A fitted model's guesses for materials that may not exist:

With ML-r²SCAN, we obtain for BiScSe3 (space group R3m) a predicted band gap of 1.41 eV.

Calculations on Ag2MgSnO4 (space group P2/m) with ML-r²SCAN yield a predicted band gap of 1.09 eV.